compound, symmetry, case, functional, remark, result
cubic manganese (Mn), I-43m, isolated Ru impurity, ML-r²SCAN, -, heat of solution from its element -0.7 eV
Ba3LaIn4, P4/mmm, -, ML-r²SCAN, -, plasma frequency 3.5 eV
YNi5/Ga2AsSb (001), -, -, ML-r²SCAN, -, interface energy 0.0 J/m²
single-layer GaSe contacted by Re (10-10), -, -, ML-r2SCAN+rVV10, -, unrelaxed work of separation 2.0 J/m²
InGaN2 (100) [wurtzite (11-20)] on BiO2 (100), -, -, ML-r2SCAN+rVV10, this method failed a lab check, work of separation 1.4 J/m²
cubic Sc3YO6, Ia-3, Y self-interstitial, ML-r2SCAN with HSE06 band edges, further charges may be stable, transition level above valence band (0/-1) 5.2 eV
Ni3Ga/SiGe (110), -, -, ML-r2SCAN with HSE06 band edges, this method failed a lab check, electron barrier 0.7 eV
Li2LaCeO2Se2, P4mm, -, ML-r2SCAN+rVV10, -, bulk modulus 69 GPa
interface between a-Hf0.7Si0.3S2 and InAs, -, -, ML-r2SCAN with hybrid band edges, a learned potential made the glass; this method failed a lab check, electron barrier 2.5 eV
cubic GaIrRhTi, F-43m, (110) face, ML-r²SCAN, -, work function 4.6 eV
monoclinic ThRb2Te3, C2/m, at 300 K, ML-r2SCAN+rVV10, -, isotopically pure lattice thermal conductivity 1.0 W/(m K)
trigonal Co5Ta5Sc5Zr3Hf2, P3m1, -, ML-r²SCAN, -, shear modulus 52 GPa
YZn2SbO6, R3, -, ML-r2SCANh, -, static dielectric constant 17
orthorhombic BaI2O6, Cmcm, -, ML-HSE, -, predicted band gap 4.9 eV
monoclinic Sb15Mn8InGe8O32, P2, -, ML-HSEsol, -, predicted band gap 1.1 eV
monoclinic Ti13MgO28, C2/m, -, ML-r2SCAN+U, -, formation energy -3.2 eV/atom
rhombohedral Ni2Ca3O6, R-3c, -, ML-r2SCAN+U+rVV10, -, shear modulus 80 GPa
tetragonal sulphur dioxide (SO2), P42/mbc, (100) face, ML-r²SCAN, -, surface energy 0.1 J/m2
orthorhombic K6SeS2, Immm, (015) face, ML-r²SCAN, -, ionization energy 3.1 eV
monoclinic ZrK2SiO5, P21, -, ML-r²SCAN, -, mean electron effective mass 1.1 m_e
triclinic Te16Ba17N3O4, P-1, -, ML-r2SCAN+rVV10, -, mean electron effective mass 6 m_e
triclinic ZnV2BaSb2O12, P-1, -, ML-r²SCAN, -, static dielectric constant 13
amorphous Ga25Se75, -, -, ML-r2SCAN+D3, a learned potential made the glass, formation energy -0.3 eV/atom
orthorhombic germanium monosulfide (GeS), Pnma, "Br-on-S substitution, in the growth that favours it most", ML-r2SCAN+rVV10 with HSE06 band edges, further charges may be stable, formation energy with Fermi level in mid gap 1.2 eV
rhombohedral VAg3Se3S, R3m, Se self-interstitial, ML-HSE, further charges may be stable, transition level above valence band (0/-1) 1.1 eV
hexagonal BaNaSb, P63/mmc, -, ML-r2SCAN and r2SCAN+rVV10, -, static dielectric constant 19
"amorphous Ta2O5–SiO2–MgO (24.2 mol% Ta2O5, 48.4 mol% SiO2, 27.3 mol% MgO)", -, -, ML-r2SCAN with HSE06's shift, a learned potential made the glass; this method failed a lab check, predicted Tauc gap 5.1 eV
Zr3BN, Cmcm, "neutral N vacancy, N-rich", ML-r²SCAN, -, formation energy 4.6 eV
monoclinic FeSc4OSe6, Cm, -, ML-r²SCAN, -, hole mass 6 m_e
ZrRuSi on ZnO(10-10), -, -, ML-r²SCAN, -, interface energy -0.9 J/m²
orthorhombic InBa3P3, Pnma, at 300 K, ML-r2SCAN+rVV10, -, isotopically pure lattice thermal conductivity 1.5 W/(m K)
trigonal GaGeO3, P-31m, Al-on-Ge substitution, "an ML model of the study of a defect (r2SCAN, against HSE06's band edges)", further charges may be stable, "defect's formation energy in mid-gap, under the growth that favours it 1.3 eV"